Note: every value here is a machine-learned estimate of the named method's result; none was calculated or measured. Some random noise has been added.

Checked the surrogate r2SCAN interfacial work of separation (both surfaces relaxed, impurity retained by the one that binds it more strongly) for an interface holding 3.0 S atoms per square nanometre between Nb(110) and NaCl(110) (rock salt structure) (remark: not checked against measurements) and got 0.2 J/m2.
The table lists the surrogate r2SCAN relaxed work of separation for an interface holding 1.2e15 atoms/cm² of H between Ta(110) and ZrN(001) (rock salt structure) (remark: not checked against measurements) as 1.34 J/m2.
The work of separation for the Cd(0001)/CoSi(110) (FeSi structure) junction incorporating 12.3 S atoms per square nanometre (remark: this method has passed no lab check, and failed one on pairs that react), according to surrogate r2SCAN+rVV10, is about 1.2 J/m2.
Result for an interface holding B at 9.8 atoms per nm² between Ti(0001) and Ti-ended Mn5Si3-type Ti5Si3(10-11) (remark: not checked against measurements), surrogate r2SCAN level, relaxed interfacial work of separation: 4.1 J/m2.
The surrogate r2SCAN data give the work of separation (relaxed, with the impurity staying on whichever surface gives the lower energy) for In(101) on Ta-ended Ta2N(0001) (ε-Fe2N structure) with O impurities at 5.0e14 cm⁻² trapped beneath the film (remark: not checked against measurements) as 1.2 J/m².
The surrogate r2SCAN functional places the relaxed adhesion energy (work per area to split the interface, minimized over which surface keeps the impurity) for Ni(001) on ZrO2(-111) (baddeleyite structure) with 2.3 H atoms per square nanometre trapped beneath the film (remark: not checked against measurements) at 1.2 J/m2.
The table lists the surrogate r2SCAN+rVV10 impurity-modified work of separation for the NiAl(110)/WSi-ended W5Si3(110) (W5Si3 structure) stack with Mg at an areal density of 4.5 nm^-2 between the layers (remark: this method has passed no lab check, and failed one on pairs that react) as about 2.04 J/m2.
